Machine-learned estimates follow: all values approximate what the named method would give, and none is a calculation or measurement. Some random noise has been added.

[ML-HSE06] The binding energy for a single Ag interstitial directly beside Au on the In sublattice in zinc-blende InP (remark: all defects neutral) is 1.96 eV.
We consider Si occupying one Te site directly beside interstitial Li in zinc-blende CdTe, for which the ML-HSE06 neutral-state binding energy is 1.80 eV.
Within ML-HSE06, the binding energy (cost of moving the two defects far apart, all species neutral) for one Bi atom in place of a host O atom immediately neighbouring H substituting for O in θ-Al2O3 comes to 0.09 eV.
If you need the association energy (energy released on pairing, with all species neutral) for the 1NN complex of a single N interstitial with a single Nb atom replacing Zn in zinc-blende ZnTe, ML-HSE06 gives about 4.32 eV.
For Ta substituting for Si and one Na atom in an interstitial position on neighbouring sites in 4H-SiC, the ML-HSE06 complex binding energy (sum of the two neutral formation energies minus that of the neutral pair) is about 0.3 eV.
In the ML-HSE06 description of O at a site normally held by N next to a single Zr atom replacing B in cubic BN, the pair binding strength (energy by which the neutral pair lies below its separate neutral constituents) is 1.47 eV.
Based on ML-HSE06, the binding energy (neutral pair relative to its separate neutral parts, positive if bound) for Sr on the Al sublattice directly beside the Ru_i defect in AlAs (F-43m) is estimated at 2.3 eV.
